Predictions of a model fitted to DFT (not simulated directly):

Crystal & Symmetry & Method & E$_{vac}$ − E$_{F}$ [eV] \\
\hline
(01$\bar{1}$2)-oriented Ni$_{2}$NbHf surface & R$\bar{3}$m, rhombohedral & ML-r2SCAN & 4.07 \\